{"compound": "Y3Sc2Si2Pt3F35", "space_group": "P21/c", "method": "ML-r²SCAN", "integrated IR intensity (strongest peak) [km/mol]": 1659}
{"compound": "cesium antimonide (Cs3Sb)", "space_group": "P63/mmc", "method": "ML-r²SCAN+rVV10 and r²SCAN", "integrated IR intensity (strongest peak) [km/mol]": 124}
{"compound": "SrZnF4", "space_group": "I4/mcm", "method": "ML-r²SCAN", "integrated IR intensity (strongest peak) [km/mol]": 347}
{"compound": "LiScSb2H10Ru2C8", "space_group": "P-1", "method": "ML-r²SCAN+rVV10 and r²SCAN", "integrated IR intensity (strongest peak) [km/mol]": 1051}
{"compound": "La5As2O10Cl", "space_group": "C2/m", "method": "ML-r²SCAN", "integrated IR intensity (strongest peak) [km/mol]": 1971}
{"compound": "BaSc2Se4", "space_group": "Cmcm", "method": "ML-r²SCAN", "integrated IR intensity (strongest peak) [km/mol]": 1053}
{"compound": "K2Ca6ZrIn4Se15", "space_group": "C2", "method": "ML-r²SCAN+rVV10 and r²SCAN", "integrated IR intensity (strongest peak) [km/mol]": 834}
{"compound": "Sr2LiO2Cl", "space_group": "R-3m", "method": "ML-r²SCAN", "integrated IR intensity (strongest peak) [km/mol]": 1119}
{"compound": "AgMgInF6", "space_group": "P42nm", "method": "ML-r²SCAN", "integrated IR intensity (strongest peak) [km/mol]": 505}
{"compound": "Sr3V2H2O5", "space_group": "Immm", "method": "ML-r²SCAN", "integrated IR intensity (strongest peak) [km/mol]": 3533}
{"compound": "RaMg2FeH8", "space_group": "P-3m1", "method": "ML-r²SCAN", "integrated IR intensity (strongest peak) [km/mol]": 4804}
{"compound": "Cs3Rb3I2O2", "space_group": "P-1", "method": "ML-r²SCAN", "integrated IR intensity (strongest peak) [km/mol]": 553}
{"compound": "NdVO3", "space_group": "Pnma", "method": "ML-r²SCAN+U and HSE06", "integrated IR intensity (strongest peak) [km/mol]": 805}
{"compound": "KB2N2H11", "space_group": "P21/c", "method": "ML-r²SCAN+rVV10 and r²SCAN", "integrated IR intensity (strongest peak) [km/mol]": 671}
{"compound": "TiAs2O7", "space_group": "Ibam", "method": "ML-r²SCAN", "integrated IR intensity (strongest peak) [km/mol]": 2860}
{"compound": "Na2LiY3Se6", "space_group": "C2/m", "method": "ML-r²SCAN+rVV10 and r²SCAN", "integrated IR intensity (strongest peak) [km/mol]": 957}
{"compound": "AgSiSbO5", "space_group": "C2", "method": "ML-r²SCAN", "integrated IR intensity (strongest peak) [km/mol]": 973}
{"compound": "Cs4CdCl6", "space_group": "R-3c", "method": "ML-r²SCAN+rVV10 and r²SCAN", "integrated IR intensity (strongest peak) [km/mol]": 330}
{"compound": "cadmium titanate (CdTiO3)", "space_group": "Pbca", "method": "ML-r²SCAN", "integrated IR intensity (strongest peak) [km/mol]": 1097}
{"compound": "RbZnCl3", "space_group": "P63/mmc", "method": "ML-r²SCAN+rVV10 and r²SCAN", "integrated IR intensity (strongest peak) [km/mol]": 249}
{"compound": "mullite-type Bi2Al4O9", "method": "ML-r²SCAN+U and PBEsol+U", "integrated IR intensity (strongest peak) [km/mol]": 2098}
{"compound": "Mg2PtO4", "space_group": "P4122", "method": "ML-r²SCAN and PBEsol+U", "integrated IR intensity (strongest peak) [km/mol]": 770}
{"compound": "AgMgGaS3", "space_group": "Cm", "method": "ML-r²SCAN+rVV10 and r²SCAN", "integrated IR intensity (strongest peak) [km/mol]": 379}
{"compound": "TlPrTe2", "space_group": "R-3m", "method": "ML-r²SCAN+rVV10 and r²SCAN", "integrated IR intensity (strongest peak) [km/mol]": 550}